Estimated by a model fitted to DFT

{"formula": "cubic Bi4Ge3O12(100)/cubic MgIn2S4(100) junction", "xc": "estimated r²SCAN+rVV10", "W_sep [J m⁻²]": 0.85}
{"formula": "Im-3m W(100) on Pm-3n V3Sn(100)", "xc": "estimated r²SCAN+rVV10", "W_sep [J m⁻²]": 5.75}
{"formula": "hexagonal PdTe(0001)/cubic LuMg(100) junction", "xc": "estimated r²SCAN+rVV10", "W_sep [J m⁻²]": 3.9}
{"formula": "orthorhombic NiSi(111)/cubic LaZn(100) junction", "xc": "estimated r²SCAN+rVV10", "W_sep [J m⁻²]": 3.13}
{"formula": "orthorhombic Cu3Al(001)/cubic CoSi2(111) junction", "xc": "estimated r²SCAN+rVV10", "W_sep [J m⁻²]": 2.67}
{"formula": "trigonal MgI2(0001)/triclinic CaGe2O5(10-1) junction", "xc": "estimated r²SCAN+rVV10", "W_sep [J m⁻²]": 0.33}
{"formula": "orthorhombic ZrGe(110)/tetragonal CuGaSe2(110) junction", "xc": "estimated r²SCAN+rVV10", "remark": "this method failed a lab check: work of separation", "W_sep [J m⁻²]": 1.35}
{"formula": "hexagonal Lu(0001)/cubic MgO(100) junction", "xc": "estimated r²SCAN+rVV10", "remark": "this method failed a lab check: work of separation", "W_sep [J m⁻²]": 1.12}
{"formula": "orthorhombic PtSi(100)/cubic InSb(111)A junction", "xc": "estimated r²SCAN+rVV10", "remark": "this method failed a lab check: work of separation", "W_sep [J m⁻²]": 1.49}
{"formula": "tetragonal Zr5Te4(110)/hexagonal V2AlC(0001) junction", "xc": "estimated r²SCAN+rVV10", "W_sep [J m⁻²]": 2.52}
{"formula": "cubic NiMnSb(100)/cubic Ti3AlC(111) junction", "xc": "estimated r²SCAN+rVV10", "W_sep [J m⁻²]": 3.6}
{"formula": "trigonal Sc2C(0001)/trigonal CaZn2As2(0001) junction", "xc": "estimated r²SCAN+rVV10", "remark": "this method failed a lab check: work of separation", "W_sep [J m⁻²]": 2.08}
{"formula": "I4/mmm TiGa3(112) on Fm-3m RbI(100)", "xc": "estimated r²SCAN+rVV10", "remark": "this method failed a lab check: work of separation", "W_sep [J m⁻²]": 0.5}
{"formula": "TiN(001) deposited on rock salt-type LiF(110)", "xc": "estimated r²SCAN+rVV10", "remark": "this method failed a lab check: a work of adhesion's change between two substrates", "W_sep [J m⁻²]": 0.68}
{"formula": "cubic SrMg(100)/orthorhombic CaCl2(100) junction", "xc": "estimated r²SCAN+rVV10", "remark": "this method failed a lab check: work of separation", "W_sep [J m⁻²]": 0.38}
{"formula": "hexagonal SrPd5(10-10)/tetragonal In(110) junction", "xc": "estimated r²SCAN+rVV10", "W_sep [J m⁻²]": 3.44}
{"formula": "cubic YbPd(110)/cubic Lu2Ti2O7(110) junction", "xc": "estimated r²SCAN+rVV10", "remark": "this method failed a lab check: work of separation", "W_sep [J m⁻²]": 1.53}
{"formula": "Pm-3n V3Sn(100) on R-3m KLaO2(10-14)", "xc": "estimated r²SCAN+rVV10", "remark": "this method failed a lab check: work of separation", "W_sep [J m⁻²]": 1.38}
{"formula": "orthorhombic IrGe(001)/orthorhombic Y3Ge5(001) junction", "xc": "estimated r²SCAN+rVV10", "W_sep [J m⁻²]": 2.43}
{"formula": "hexagonal MoP(0001)/cubic BaSe(100) junction", "xc": "estimated r²SCAN+rVV10", "remark": "this method failed a lab check: work of separation", "W_sep [J m⁻²]": 1.5}
{"formula": "tetragonal FePt(101)/orthorhombic ZrGe(010) junction", "xc": "estimated r²SCAN+rVV10", "W_sep [J m⁻²]": 3.24}
{"formula": "orthorhombic TiB(210)/orthorhombic CaCl2(110) junction", "xc": "estimated r²SCAN+rVV10", "remark": "this method failed a lab check: work of separation", "W_sep [J m⁻²]": 0.71}
{"formula": "orthorhombic ScSi(111)/trigonal HfS2(0001) junction", "xc": "estimated r²SCAN+rVV10", "remark": "this method failed a lab check: work of separation", "W_sep [J m⁻²]": 0.7}
{"formula": "P63/mmc Hf(0001) on P63/mmc AuSn(0001)", "xc": "estimated r²SCAN+rVV10", "W_sep [J m⁻²]": 3.36}
{"formula": "rhombohedral Ti2O3(11-20)/cubic TbHg(111) junction", "xc": "estimated r²SCAN+rVV10", "W_sep [J m⁻²]": 2.3}
{"formula": "monoclinic Ni3Sn4(100)/TaN(10-11) (P-6m2) junction", "xc": "estimated r²SCAN+rVV10", "W_sep [J m⁻²]": 3.77}
{"formula": "hexagonal LaGa2(0001)/monoclinic TaTe2(20-1) junction", "xc": "estimated r²SCAN+rVV10", "W_sep [J m⁻²]": 1.81}
{"formula": "P6422 TaSi2(10-11) on Im-3m Fe(110)", "xc": "estimated r²SCAN+rVV10", "W_sep [J m⁻²]": 4.18}
{"formula": "cubic HoHg(111)/rhombohedral RbLaS2(10-14) junction", "xc": "estimated r²SCAN+rVV10", "remark": "this method failed a lab check: work of separation", "W_sep [J m⁻²]": 1.1}
{"formula": "cubic YbHg(110)/orthorhombic WTe2(001) junction", "xc": "estimated r²SCAN+rVV10", "W_sep [J m⁻²]": 1.12}
{"formula": "I41/amd Sn(101) on Pnma TaVO5(100)", "xc": "estimated r²SCAN+rVV10", "remark": "this method failed a lab check: work of separation", "W_sep [J m⁻²]": 0.39}
{"formula": "trigonal Sc2C(01-11)/trigonal Ta2C(10-10) junction", "xc": "estimated r²SCAN+rVV10", "W_sep [J m⁻²]": 4.15}